Learned estimates of DFT results for possibly hypothetical materials (not first-principles results):

* trigonal Cu2Pt(NNa3)2(CN)6 (space group P-3m1): ML-r²SCAN+rVV10 average electron effective mass 0.68 m_e
* cubic CsKThUS6 (space group Fm-3m): ML-r²SCAN+rVV10 average electron effective mass 4.8 m_e
* tetragonal C9H17NO2 (space group I4/mmm): ML-r²SCAN+rVV10 average electron effective mass 3.5 m_e
* tetragonal CdAl4P4S (space group I-4): ML-r2SCAN average electron effective mass 0.43 m_e